Estimates, from a fitted model

# ML-estimated coefficient of thermal conductivity [W/(m K)]
Nb2PdSe6 | 5.5
Rb2RuCl6 | 0.82
KAlTe2 | 1.21
MgGeP2 (I-42d) | 21.3
ZnO0.99S0.01 | 30.1
Zr0.68Ti0.32CoSb | 12.2
K2SnH2O3 | 1.82
CdBiAs | 1.30
KPdSe2 | 1.83
Tb3BP3 | 6.9
CaAl2GeS6 (R3) | 1.40
MgCd6Pd4Se11 | 1.17
HgS4Sc2 | 2.05
LuP2Pd4 | 9.6
CsBS2 | 1.42
Se3W2O | 14.6
Cs3HoCl6 | 0.69
MgP2N4 | 14.5
LiLuO2 (Pna21) | 5.9
F2Fe0.7Sr0.3 (Fm-3m) | 1.97
PdFe4Sb12 | 2.31
Na0.027Tl0.423InAg0.5Te2 | 0.439
Hf3Al0.25Si1.75 (P4/mbm) | 15.6
KAg9Te5 | 0.211
GeSn6O8 | 2.10
As4Cd2GeSi | 3.44
Sr4GdAl3O10 | 1.60
FeZn2 | 21.1
TbNiAs | 9.7
NdBeAlO4 | 4.43
ZnAg2Bi2Se5 | 0.432
RbAlP2 | 2.38